rhombohedral RbNdS₂ (101̄1) grown on orthorhombic Bi₂MoO₆ (110) by ML-r2SCAN+rVV10 with HSE06 band edges (remark: 4f levels left out) → barrier height for electrons going from the substrate to the film 1.18 eV
trigonal AlAsO₄ (0001) grown on orthorhombic RbO (011) by ML-r2SCAN+rVV10 with HSE06 band edges → barrier height for electrons going from the substrate to the film -1.38 eV
R-3m KDyS2(0001) on Pm-3m BaSnO3(100), fit 3 by ML-r2SCAN+rVV10 with HSE06 band edges (remark: 4f levels left out) → barrier height for electrons going from the substrate to the film 2.82 eV
cubic CaO (100) grown on tetragonal ScPO₄ (100) by ML-r2SCAN+rVV10 with HSE06 band edges → barrier height for electrons going from the substrate to the film 0.70 eV
cubic Cu₂O (111) grown on 6H SiC (0001)A, lattice match 2 by ML-r2SCAN+rVV10 with HSE06 band edges → barrier height for electrons going from the substrate to the film -0.56 eV
rhombohedral Sb₂Te₃ (0001) grown on rhombohedral NaHoS₂ (101̄4) by ML-r2SCAN+rVV10 with HSE06 band edges (remark: 4f levels left out) → barrier height for electrons going from the substrate to the film -1.98 eV
rhombohedral CsICl₂ (112̄0) grown on orthorhombic ZrO₂ (110) by ML-r2SCAN+rVV10 with HSE06 band edges → barrier height for electrons going from the substrate to the film -1.77 eV
orthorhombic GdScO₃ (100) grown on SmN (100) [Fm3̄m] by ML-r2SCAN+rVV10 with HSE06 band edges (remark: 4f levels left out) → barrier height for electrons going from the substrate to the film 2.77 eV
cubic CdTe (110) grown on rhombohedral MoS₂ (0001) by ML-r2SCAN+rVV10 with HSE06 band edges → barrier height for electrons going from the substrate to the film 0.10 eV
tetragonal AgLaOS (001) grown on tetragonal GeO₂ (110) by ML-r2SCAN+rVV10 with HSE06 band edges → barrier height for electrons going from the substrate to the film 2.01 eV
Pm-3m SrZrO3(110) on Pnma ScAlO3(100) by ML-r2SCAN+rVV10 with HSE06 band edges → barrier height for electrons going from the substrate to the film -1.35 eV
P41212 SiO2(100) on Cmc21 ZrGeTe4(010) by ML-r2SCAN+rVV10 with HSE06 band edges → barrier height for electrons going from the substrate to the film 3.09 eV